Q: What does ML-r²SCAN+rVV10 give for Ag(100) (Fm-3m) deposited on Y<sub>2</sub>C<sub>3</sub>(110) (I-43d)?
A: The Φ(Ag) − Φ(Y<sub>2</sub>C<sub>3</sub>) is 1.55 eV.

Q: What does ML-r²SCAN give for Zn<sub>2</sub>MnSc<sub>2</sub>S<sub>6</sub> (I-4, #82)?
A: The estimated slope of E<sub>g</sub> versus the natural logarithm of volume is 2.08 eV.

Task: estimate the ML-r²SCAN+rVV10 result for Ba<sub>2</sub>CaSnTe<sub>4</sub> (P2/m, #10).
Answer: estimated V(∂E<sub>g</sub>^dir/∂V) 2.51 eV

Q: What does ML-r²SCAN + SOC give for CaAs<sub>4</sub>O<sub>11</sub> (Cmce, #64)?
A: The spin-splitting coefficient α<sub>VB</sub> is 0.0000 eV Å.

Q: What does ML-r²SCAN give for Ta4NbRh3 (P4/mmm)?
A: The absorptive part of the interband relative permittivity at 2 eV is 24.4.

Q: What does ML-HSE06 + SOC give for an AlSb/In<sub>0.6875</sub>Ga<sub>0.3125</sub>As<sub>0.5</sub>Sb<sub>0.5</sub> heterostructure, coherently strained to (110)-oriented InP?
A: The estimated E<sub>g</sub>(AlSb) is 0.91 eV.

Q: What does ML-r²SCAN give for Sr2BeSb2 (P42/mcm)?
A: The Debye characteristic temperature from the first moment of the phonon spectrum is 294 K.

Q: What does ML-r²SCAN give for Hf<sub>2</sub>ZrGa (P4mm, #99)?
A: The reflectance at 450 nm is 52.3 %.

Task: estimate the ML-r²SCAN+rVV10 result for Rb2NbTe2O (C2/m).
Answer: c-axis hole effective mass 6.3 m0

Q: What does ML-r²SCAN give for Nd<sub>3</sub>Co<sub>13</sub>B<sub>2</sub> (P6/mmm, #191)?
A: The volume is 13.2 Å^3/atom.

Task: estimate the ML-r²SCAN+U+rVV10 result for MgCaF<sub>6</sub> (R-3, #148).
Answer: estimated E<sub>g</sub>^dir 2.16 eV